{"formula": "LiMo2Na3O8", "sg": "No. 164", "xc": "ML-r2SCAN meta-GGA", "conduction-band effective mass [m₀]": 8}
{"formula": "O13Si2SnV4", "sg": "No. 98", "xc": "ML-r²SCAN and r²SCAN+rVV10", "εs": 15}
{"formula": "Bi3Ca5LuO12Zn", "sg": "No. 69", "xc": "ML-r²SCANh", "enthalpy of formation [eV/atom]": -2.4}
{"formula": "GeIn2NiO6", "sg": "No. 7", "xc": "ML-r²SCAN+U", "conduction-band effective mass [m₀]": 0.26}
{"formula": "Pd(NO3)2", "sg": "P21/c", "case": "I on O's site", "xc": "ML-HSE06 hybrid DFT", "remark": "further charges may be stable", "(0/-) level relative to the valence band maximum [eV]": 2.3}
{"formula": "Ga3In2P3S3", "sg": "No. 25", "case": "phosphorus interstitial", "xc": "ML-r²SCAN with HSE06 band edges", "remark": "further charges may be stable", "(0/-) level relative to the valence band maximum [eV]": 1.2}
{"formula": "In0.9375Ga0.0625As–ZnS0.3125Te0.6875 heterointerface on Zn0.4375Cd0.5625Se(001)", "xc": "ML-HSE06 + SOC", "remark": "this method failed a lab check", "conduction band discontinuity ΔEc (positive if higher in the second layer) [eV]": 1.1}
{"formula": "crystalline Ti3W gate on a-Al2O3", "xc": "ML-r2SCAN meta-GGA", "remark": "a learned potential made the glass; this method failed a lab check", "effective metal work function [eV]": 3.8}